Approximate values: calculated results with some random noise added.

Entry for Sb replacing Ge or Si at the interface between Ge and the Si(110) substrate (sheet concentration of 1.59×10¹⁴ atoms/cm²): approximate r²SCAN impurity energy at the interface relative to the Si interior = 0.01 eV.
Evaluating the impurity energy at the interface relative to the Si interior for Br as an interstitial at the interface of Ge on Si(110) (1.59×10¹⁴ per cm²) (remark: another sort of site lies lower) with approximate r²SCAN gives -0.30 eV.
Approximate HSE | interstitial Br at the Si$_{0.75}$Ge$_{0.25}$/Si(110) interface (sheet concentration of 1.19×10¹⁴ atoms/cm²) (remark: another sort of site lies lower; the alloy is an ordered stand-in) | segregation energy from bulk Si$_{0.75}$Ge$_{0.25}$ | about 0.0 eV
Modelling Al substituting for Ge or Si at the Si$_{0.75}$Ge$_{0.25}$/Si(110) heterointerface (sheet concentration of 1.19×10¹⁴ atoms/cm²) (remark: the alloy is an ordered stand-in) with approximate HSE, one finds that the impurity energy at the interface relative to the Si interior is about -0.1 eV.
Here the impurity energy at the interface relative to the Si interior for C substituting for Ge or Si at the Si$_{0.75}$Ge$_{0.25}$/Si(110) heterointerface (sheet concentration of 1.19×10¹⁴ atoms/cm²) (remark: the alloy is an ordered stand-in) is given by approximate HSE as -0.11 eV.
